AlSb/In0.75Ga0.25As0.3125P0.6875 heterojunction, coherently strained to (001)-oriented In0.875Ga0.125As0.8125P0.1875 by ML-HSE06 + SOC (remark: this method failed a lab check) → E_c(In0.75Ga0.25As0.3125P0.6875) - E_c(AlSb) -0.87 eV
Al0.75Ga0.25P/In0.3125Al0.5Ga0.1875P on Al0.375Ga0.625P(001) by ML-HSE06 + SOC (remark: this method failed a lab check) → E_c(In0.3125Al0.5Ga0.1875P) - E_c(Al0.75Ga0.25P) 0.06 eV
Zn0.625Mg0.375Se0.3125Te0.6875/Al0.625Ga0.375As on GaAs(001) by ML-HSE06 + SOC (remark: this method failed a lab check) → E_c(Al0.625Ga0.375As) - E_c(Zn0.625Mg0.375Se0.3125Te0.6875) -0.01 eV
Hg0.5Zn0.5S0.3125Te0.6875/AlAs0.9375Sb0.0625 on GaSb(001) by ML-HSE06 + SOC (remark: this method failed a lab check) → E_c(AlAs0.9375Sb0.0625) - E_c(Hg0.5Zn0.5S0.3125Te0.6875) 0.56 eV
In0.75Ga0.25As/In0.3125Ga0.6875As0.9375P0.0625 on InAs0.0625P0.9375(110) by ML-HSE06 + SOC (remark: this method failed a lab check) → E_c(In0.3125Ga0.6875As0.9375P0.0625) - E_c(In0.75Ga0.25As) 0.02 eV
In0.8125Al0.1875As0.1875Sb0.8125/In0.9375Al0.0625P heterojunction, coherently strained to (001)-oriented GaSb by ML-HSE06 + SOC (remark: this method failed a lab check) → E_c(In0.9375Al0.0625P) - E_c(In0.8125Al0.1875As0.1875Sb0.8125) -0.22 eV
Cd0.1875Mg0.8125S/In0.625Al0.3125Ga0.0625P heterojunction, coherently strained to (110)-oriented GaAs by ML-HSE06 + SOC (remark: this method failed a lab check) → E_c(In0.625Al0.3125Ga0.0625P) - E_c(Cd0.1875Mg0.8125S) -0.02 eV
Hg0.1875Mg0.8125Se/Al0.375Ga0.625Sb on InAs(001) by ML-HSE06 + SOC (remark: this method failed a lab check) → E_c(Al0.375Ga0.625Sb) - E_c(Hg0.1875Mg0.8125Se) 0.59 eV